Machine-learning estimates, not calculations

Q: What does surrogate HSE06 give for a single Ti atom replacing Hf adjacent to Sn substituting for Hf in HfO2 in Pca21 (remark: shallow levels aren't counted)?
A: The position of the +2/+1 level above the VBM is 0.43 eV.

Task: estimate the ML-estimated HSE06 result for the C_Mg-Lu_Mg complex in periclase (MgO) (remark: shallow levels aren't counted).
Answer: position of the -3/-4 level above the VBM 6.34 eV

Q: What does ML-estimated HSE06 give for the C-on-Ge substitution and substitutional Ta on the Ge site side by side in alpha-quartz GeO2 (remark: shallow levels aren't counted)?
A: The energy of the +1/0 transition above the valence band top is 4.79 eV.

Task: estimate the surrogate HSE06 result for the Mg_Si-Na_i pair in α-quartz SiO2 (remark: shallow levels aren't counted).
Answer: (0/-1) level measured from the valence band maximum 2.1 eV

Task: estimate the estimated HSE06 result for Mg on Ti's site next to interstitial Li in rutile TiO2 (remark: shallow levels aren't counted).
Answer: +1/-1 thermodynamic level (from VBM) 0.43 eV

Q: What does ML-estimated HSE06 give for interstitial Co next to interstitial Cu in α-Al2O3 (remark: shallow levels aren't counted)?
A: The +1/0 level, VBM-referenced is 6.32 eV.

Q: What does ML-predicted HSE06 give for a complex of rhenium substituting for zinc and a Li_i interstitial in crystalline InGaZnO4, with Ga and Zn ordered in rows (remark: shallow levels aren't counted)?
A: The thermodynamic +3/+2 level above the valence band is 2.24 eV.

Q: What does estimated HSE06 give for a Nb_Zr substitution beside Mn replacing a Zr atom in monoclinic ZrO2 (remark: shallow levels aren't counted)?
A: The transition level above valence band (+3/+2) is 0.39 eV.